{"formula": "crystalline MoNb on amorphous SiO2", "xc": "ML-DFT-r2SCAN", "remark": "a learned potential made the glass; this method failed a lab check", "effective workfunction Φ_eff [eV]": 4.05}
{"formula": "AuGa–AlN(0001) interface", "xc": "ML-DFT-r2SCAN", "interface energy [J/m^2]": 1.65}
{"formula": "BiB₂GaS₆(20-1)", "sg": "P2₁/m", "xc": "ML-r2SCAN+rVV10", "surface energy [J/m^2]": 0.28}
{"formula": "Bi2BaO4Ir", "sg": "Pbcm", "case": "(100) surface", "xc": "ML-DFT-r2SCAN", "surface energy [J/m^2]": 0.44}
{"formula": "amorphous Ge10S60Te30", "xc": "ML-r2SCAN+rVV10", "remark": "a learned potential made the glass", "material density [g/cc]": 3.63}
{"formula": "amorphous Si₀.₇₈Ta₀.₁₆Al₀.₀₆O₁.₅₆₈N₀.₃₂₁", "xc": "ML-DFT-HSE06", "remark": "a learned potential made the glass", "estimated E_gap (incl. tail states) [eV]": 3.79}
{"formula": "Co2ZnAl", "sg": "Fm-3m", "case": "(110) surface", "xc": "ML-RPBE", "*CO adsorption energy ΔE from RPBE [eV]": -1.97}
{"formula": "TmLuO₃", "sg": "Pnma", "xc": "ML-r2SCAN, quasi-harmonic to first order", "average linear CTE at 300 K (r2SCAN) [×10⁻⁶ K⁻¹]": 7.9}
{"formula": "Cs₃Ga₂(BrH₂)₉(11-20)", "sg": "R-3c", "case": "from the bulk band edges", "xc": "ML-DFT-HSE06", "IP [eV]": 6.74}
{"formula": "SrTi(GaO3)2", "sg": "P-1", "xc": "ML-DFT-r2SCAN", "G-modulus [GPa]": 45.7}
{"formula": "LaY₂Ag₆", "sg": "P1", "xc": "ML-DFT-r2SCAN", "orientation-averaged linear expansion coefficient α(300 K) [×10⁻⁶ K⁻¹]": 15.6}
{"formula": "La₂TeO₆", "sg": "P1", "xc": "ML-r2SCANh", "remark": "without LO-TO splitting", "highest-frequency Γ mode without LO–TO splitting [cm-1]": 736}